Predictions of a model fitted to DFT for possibly hypothetical materials (not first-principles results):

GaInPt₂Sm (P4/nmm) / ML-DFT-r2SCAN / interband ε2 (1 eV) 32.5
AuZn₃Sr₂P₄ (P-4m2) / ML-DFT-r2SCAN / interband ε2 (1 eV) 7.0
Y2PtGa (P21/m) / ML-DFT-r2SCAN / interband ε2 (1 eV) 37.8
GaSiSb3Te2Pd8 (P4mm) / ML-DFT-r2SCAN / interband ε2 (1 eV) 41.1
CaSr₃B₂₄ (P4/mmm) / ML-DFT-r2SCAN / interband ε2 (1 eV) 0.064
Rh₃BaBAs (Cmcm) / ML-DFT-r2SCAN / interband ε2 (1 eV) 22.4
IrSnS₃ (P2₁/m) / ML-r2SCAN+rVV10 / interband ε2 (1 eV) 7.7
Y2Ag3Al2 (C2/m) / ML-DFT-r2SCAN / interband ε2 (1 eV) 37.5
BiSn₄Mn₂Y₄ (C2/m) / ML-DFT-r2SCAN / interband ε2 (1 eV) 27.8
Ru₃Ni₉HfCa₄ (P4/mmm) / ML-DFT-r2SCAN / interband ε2 (1 eV) 46.9
SnPd₆Y (P-6m2) / ML-DFT-r2SCAN / interband ε2 (1 eV) 40.3
LaMgNi2Si (Imm2) / ML-DFT-r2SCAN / interband ε2 (1 eV) 32.1
Ag₂Mg₃ (Cccm) / ML-DFT-r2SCAN / interband ε2 (1 eV) 21.3
Sn₂IrY₆ (P-62m) / ML-DFT-r2SCAN / interband ε2 (1 eV) 29.3
HgCu₂Mg (P6₃/mmc) / ML-DFT-r2SCAN / interband ε2 (1 eV) 20.3
TaZrSc₂O₄ (P2/m) / ML-DFT-r2SCAN / interband ε2 (1 eV) 17.8
CuPt₂Y (P4/mmm) / ML-DFT-r2SCAN / interband ε2 (1 eV) 24.0
GaIrRuCa (F-43m) / ML-DFT-r2SCAN / interband ε2 (1 eV) 24.1
Bi₃Al₃ZrSe₂ (C2/c) / ML-r2SCAN+rVV10 / interband ε2 (1 eV) 9.4
ZrHfSb₂ (R-3m) / ML-r2SCAN+rVV10 / interband ε2 (1 eV) 20.4
In₃Ir (Pnma) / ML-DFT-r2SCAN / interband ε2 (1 eV) 29.6
MnLaTe (P3m1) / ML-DFT-r2SCAN / interband ε2 (1 eV) 16.8
Au₃RhPd₂Co₆ (Fm-3m) / ML-DFT-r2SCAN / interband ε2 (1 eV) 40.7
AlMo₃ (Pm-3n) / ML-DFT-r2SCAN / interband ε2 (1 eV) 50.9
AlSn₆Te₃P₂ (C2/m) / ML-r2SCAN+rVV10 / interband ε2 (1 eV) 23.9
Hf5SbAs2 (I4/mcm) / ML-DFT-r2SCAN / interband ε2 (1 eV) 35.4
GaMgHf₂ (P2₁/m) / ML-DFT-r2SCAN / interband ε2 (1 eV) 27.0
Li4Zr2Zn5Ge2Pd2 (Fm-3m) / ML-DFT-r2SCAN / interband ε2 (1 eV) 33.9
Dy₄NiRh (C2/m) / ML-DFT-r2SCAN / interband ε2 (1 eV) 32.4
Zn5Ga2Ag5Pd5Pt3 (P1) / ML-DFT-r2SCAN / interband ε2 (1 eV) 30.1
GaRu₃La₂ (R-3m) / ML-DFT-r2SCAN / interband ε2 (1 eV) 53.3
Sn₂CuBaSb₄ (Cmcm) / ML-DFT-r2SCAN / interband ε2 (1 eV) 36.5